Machine-learning estimates, not calculations

Q: What does ML-predicted HSE06 give for Lu on Hf's site next to P on Hf's site in HfO2 in Pca21?
A: The Eb for neutral defects (positive if bound) is 4.33 eV.

Q: What does estimated HSE06 give for the Al_Si-Zn_C associate in 3C-SiC?
A: The Eb for EF at midgap (positive if bound) is 0.58 eV.

Task: estimate the ML-predicted HSE06 result for the K_Al-H_i associate in alpha-Al2O3.
Answer: Eb for K_Al (q = +1) + H_i (q = +1) → (K_Al–H_i) (q = +2) (positive if bound) 0.71 eV